Surrogate-model predictions for real and hypothetical materials

La4B2N5 [C2/m, No. 12] / ML-r²SCAN / Ranganathan–Ostoja-Starzewski anisotropy index 0.151
CaAsTe [Immm, No. 71] / ML-r²SCAN / Ranganathan–Ostoja-Starzewski anisotropy index 1.05
Au2InGaSe4 [I-4] / ML-r2SCAN+rVV10 / Ranganathan–Ostoja-Starzewski anisotropy index 1.22
Sr6Zr9Ti10Al12Zn3 [Cm] / ML-r²SCAN / Ranganathan–Ostoja-Starzewski anisotropy index 0.49
Se2HfN [P6_3/mmc, No. 194] / ML-r²SCAN / Ranganathan–Ostoja-Starzewski anisotropy index 9.1
Ba3Na9Al2Bi7 [C2/c] / ML-r2SCAN+rVV10 / Ranganathan–Ostoja-Starzewski anisotropy index 0.29
Zr12CuAg3Au2 [P-62m, No. 189] / ML-r²SCAN / Ranganathan–Ostoja-Starzewski anisotropy index 0.172
Ta2Rh3Si [P6_3/mmc, No. 194] / ML-r²SCAN / Ranganathan–Ostoja-Starzewski anisotropy index 0.219
Ca3WN4 [Pmn21] / ML-r²SCAN / Ranganathan–Ostoja-Starzewski anisotropy index 2.15
Ca2YMgCo2O7 [P21/c] / ML-r2SCAN+U / Ranganathan–Ostoja-Starzewski anisotropy index 0.254
Hf7Zr4Zn3Ge3Ru3 [Cmcm, No. 63] / ML-r²SCAN / Ranganathan–Ostoja-Starzewski anisotropy index 0.222
Ta3FeCuTe4 [Amm2, No. 38] / ML-r2SCAN+rVV10 / Ranganathan–Ostoja-Starzewski anisotropy index 5.0
Sr3Gd12Ni2Pd4Pt14 [P-31m, No. 162] / ML-r²SCAN / Ranganathan–Ostoja-Starzewski anisotropy index 0.39
Nb6Ga4SnSbRh4 [P-6m2, No. 187] / ML-r²SCAN / Ranganathan–Ostoja-Starzewski anisotropy index 0.232
PdAl2O4 [Imma] / ML-r2SCAN+U / Ranganathan–Ostoja-Starzewski anisotropy index 0.98
SnCuPb [P6_3mc, No. 186] / ML-r²SCAN / Ranganathan–Ostoja-Starzewski anisotropy index 0.81